Machine-learning estimates, not calculations

We ran ML-predicted HSE06 on Ga on Y's site next to interstitial H in cubic Y2O3 (space group Ia-3) and found that its E$_{bind}$ (energy released on pairing) for Ga$_{\mathrm{Y}}^{×}$ + H$_{\mathrm{i}}$′ → (Ga$_{\mathrm{Y}}$–H$_{\mathrm{i}}$)′ is 0.39 eV.
We ran ML-estimated HSE06 on a F$_{\mathrm{Se}}$-V$_{\mathrm{Se}}$ pair in zinc selenide (remark: shallow levels aren't counted) and found that its trap level E$_t$ − E$_v$ (3+/1+) is 1.03 eV.
When a Ge$_{\mathrm{Hf}}$-Cu$_{\mathrm{i}}$ pair in hafnon (hafnium silicate) is calculated with estimated HSE06, the E$_{bind}$ (energy released on pairing) for Ge$_{\mathrm{Hf}}^{×}$ + Cu$_{\mathrm{i}}^{•••}$ → (Ge$_{\mathrm{Hf}}$–Cu$_{\mathrm{i}}$)$^{•••}$ is 0.68 eV.
We ran ML-predicted HSE06 on Li on Ga's site next to interstitial Cu in wurtzite GaN (space group P63mc) and found that its E$_{bind}$ (energy released on pairing) for neutral pair from neutral constituents is 5.53 eV.
We ran ML-estimated HSE06 on a C$_{\mathrm{O}}$-Li$_{\mathrm{Zr}}$ pair in m-zirconia and found that its E$_{bind}$ (energy released on pairing) for neutral pair from neutral constituents is 7.8 eV.
When a pair made of the iron interstitial and the vanadium interstitial in cadmium telluride is calculated with estimated HSE06, the E$_{bind}$ (energy released on pairing) for neutral pair from neutral constituents is 0.35 eV.
We ran ML-predicted HSE06 on B on C's site next to interstitial vanadium (V, which isn't a vacancy) in C (space group Fd-3m) (remark: shallow levels aren't counted) and found that its trap level E$_t$ − E$_v$ (1+/0) is 3.24 eV.
When C on P's site next to interstitial O in zinc-blende InP (space group F-43m) is calculated with ML-estimated HSE06, the E$_{bind}$ (energy released on pairing) for Fermi level at the valence band maximum is 0.73 eV.
We ran surrogate HSE06 on a Lu$_{\mathrm{Ti}}$-N$_{\mathrm{O}}$ pair in rutile titanium dioxide (space group P4$_2$/mnm) (remark: shallow levels aren't counted) and found that its trap level E$_t$ − E$_v$ (6+/4+) is 0.74 eV.
When a Ta$_{\mathrm{Al}}$-F$_{\mathrm{i}}$ pair in corundum (alumina) is calculated with ML-predicted HSE06, the E$_{bind}$ (energy released on pairing) for Ta$_{\mathrm{Al}}^{•}$ + F$_{\mathrm{i}}$′ → (Ta$_{\mathrm{Al}}$–F$_{\mathrm{i}}$)$^{×}$ is 1.05 eV.
When a Cl$_{\mathrm{i}}$-N$_{\mathrm{i}}$ pair in germanium is calculated with estimated HSE06, the E$_{bind}$ (energy released on pairing) for Cl$_{\mathrm{i}}^{•}$ + N$_{\mathrm{i}}^{•}$ → (Cl$_{\mathrm{i}}$–N$_{\mathrm{i}}$)$^{••}$ is 0.87 eV.
When In on Ti's site next to Nb on Sr's site in tetragonal SrTiO3 (space group I4/mcm) is calculated with surrogate HSE06 (remark: shallow levels aren't counted), the trap level E$_t$ − E$_v$ (1+/0) is 2.84 eV.
We ran ML-HSE06 on a Sb$_{\mathrm{Be}}$-Fe$_{\mathrm{i}}$ pair in wurtzite beryllium oxide (space group P6$_3$mc) and found that its E$_{bind}$ (energy released on pairing) for Sb$_{\mathrm{Be}}^{•}$ + Fe$_{\mathrm{i}}^{×}$ → (Sb$_{\mathrm{Be}}$–Fe$_{\mathrm{i}}$)$^{•}$ is 1.02 eV.
When a V$_{\mathrm{Hf}}$-N$_{\mathrm{i}}$ pair in o-hafnium oxide (space group Pca2$_1$) is calculated with ML-estimated HSE06, the E$_{bind}$ (energy released on pairing) for Fermi level at the host's own trapped hole's level is 2.44 eV.
We ran surrogate HSE06 on N on O's site next to interstitial Na in hexagonal La2O3 (space group P-3m1) (remark: shallow levels aren't counted) and found that its trap level E$_t$ − E$_v$ (6+/5+) is 1.13 eV.
We ran ML-HSE06 on a C$_{\mathrm{Zn}}$-V$_{\mathrm{Te}}$ pair in zinc telluride and found that its E$_{bind}$ (energy released on pairing) for C$_{\mathrm{Zn}}^{×}$ + V$_{\mathrm{Te}}^{••}$ → (C$_{\mathrm{Zn}}$–V$_{\mathrm{Te}}$)$^{••}$ is 0.81 eV.